Estimates, from a fitted model

For each compound: ML-estimated band-gap energy [eV]; ML-estimated formation enthalpy [eV/atom]; ML-estimated hardness [HV]
Tl$_{1.96}$Rb$_{0.04}$O$_3$: 2.3 -0.8 367
Sr$_3$N$_2$: 1.0 -0.70 352
Pb$_2$PdWO$_6$: 1.8 -1.5 420
YLuS$_3$: 2.5 -2.3 332
Zn$_{0.9}$Hg$_{0.1}$S: 2.9 -0.9 204
Zn0.92Cu0.08Ga2S4: 3.1 -1.0 420
Sn$_{0.85}$Ge$_{0.15}$Te: 0.28 -0.30 72
KPrP$_2$S$_6$: 3.1 -1.2 213
Ca$_2$CrReS$_6$: 0.70 -1.3 398
CdNaGaS3: 3.1 -1.0 174
Cd$_3$Ag$_2$SnSeS$_5$: 1.7 -0.53 153
CuIn$_{0.92}$Ga$_{0.08}$Se$_2$: 1.1 -0.52 232
Cs$_2$ZnZr$_3$Se$_8$ (P2$_1$2$_1$2$_1$): 1.5 -1.5 231
Ho$_{0.03}$Tl$_{0.97}$CrSe$_2$ (R3m): 0.51 -0.64 178
Zn$_{0.04}$Mn$_{0.96}$Ga$_2$S$_4$: 3.6 -1.0 343
In$_2$Zn$_{0.9}$Sr$_{0.1}$O$_4$: 3.3 -1.9 803